Neural-network predictions for materials that may not exist (not calculations)

The point defect Cl(O) in ZnMg3O4 [Pm-3m, No. 221] was studied in ML-r²SCAN with HSE06 band edges (remark: further charges may be stable), where its transition level above valence band (+1/0) equals 4.19 eV.
Within ML-hybrid DFT (HSE06), the point defect V(Bi) in Bi2Ca2Sr [P-42_1m, No. 113] (remark: further charges may be stable) is found to have a transition level above valence band (+1/0) of 1.32 eV.
Within ML-hybrid DFT (HSE06), the point defect V(Hf) in HfCaN2 [P-3m1, No. 164] (remark: further charges may be stable) is found to have a transition level above valence band (+1/0) of 0.52 eV.
The point defect V(Cl) in NbS2Cl2 [P-1, No. 2] was studied in ML-DD-RSH-CAM (remark: further charges may be stable), where its transition level above valence band (+1/0) equals 1.44 eV.
Within ML-hybrid DFT (HSE06), the point defect F(S) in CdHg3S4 [Pmn2_1, No. 31] (remark: further charges may be stable) is found to have a transition level above valence band (+1/0) of 0.87 eV.
Within ML-r²SCAN with HSE06 band edges, the point defect F(O) in GdSm3O6 [R-3, No. 148] (remark: further charges may be stable; 4f levels left out) is found to have a transition level above valence band (+1/0) of 5.02 eV.
The point defect Br(Se) in spinel MgEr2Se4 was studied in ML-r²SCAN+rVV10 with HSE06 band edges (remark: further charges may be stable; 4f levels left out), where its transition level above valence band (+1/0) equals 2.15 eV.
Within ML-r²SCAN+rVV10 with HSE06 band edges, the point defect Cs(S) in Y2CsAsS2 [P-3m1, No. 164] (remark: further charges may be stable) is found to have a transition level above valence band (+1/0) of 1.00 eV.
Within ML-r²SCAN+rVV10 with HSE06 band edges, the point defect As(Se) in GaAl3Si4Se12 [R3, No. 146] (remark: further charges may be stable) is found to have a transition level above valence band (+1/0) of 0.61 eV.
Within ML-hybrid DFT (HSE06), the point defect Ni(Bi) in BiGaPt2Zr2 [I-42d, No. 122] (remark: further charges may be stable) is found to have a transition level above valence band (+1/0) of 0.16 eV.
The point defect Sn(Mg) in PbSnMgO5 [C2/m, No. 12] was studied in ML-DD-RSH-CAM (remark: further charges may be stable), where its transition level above valence band (+1/0) equals 3.61 eV.
Within ML-r²SCAN with HSE06 band edges, the point defect In(Cd) in CdSiO3 [R-3, No. 148] (remark: further charges may be stable) is found to have a transition level above valence band (+1/0) of 4.16 eV.